Estimated by a model fitted to DFT

[ML-estimated r2SCAN+rVV10] Cu3TaS4(100) (P-43m) deposited on ZnAl2O4(100) (Fd-3m): work of separation = 1.6 J/m²
[ML-estimated r2SCAN+rVV10] P-6m2 LiPd(0001) on P4/mmm MnIr(110): work of separation = 3.7 J/m²
[ML-estimated r2SCAN+rVV10] LuNiSb(110) (F-43m) deposited on GeS(100) (Pnma): work of separation = 1.2 J/m²
[ML-estimated r2SCAN+rVV10] P-3m1 PdTe2(0001) on Fm-3m ZrO2(111) (remark: this method failed a lab check: work of separation): work of separation = 0.3 J/m²
[ML-estimated r2SCAN+rVV10] NiSb(10-11) (P63/mmc) deposited on Dy(10-11) (P63/mmc): work of separation = 3.1 J/m²
[ML-estimated r2SCAN+rVV10] NdB6(111) (Pm-3m) deposited on LuIr2(111) (Fd-3m): work of separation = 3.2 J/m²
[ML-estimated r2SCAN+rVV10] Fm-3m Pd(110) on Pnma YFeO3(100) (remark: this method failed a lab check: work of separation): work of separation = 1.9 J/m²
[ML-estimated r2SCAN+rVV10] Ru7B3(0001) (P63mc) deposited on CaAgAs(0001) (P-62m) (remark: this method failed a lab check: work of separation): work of separation = 2.4 J/m²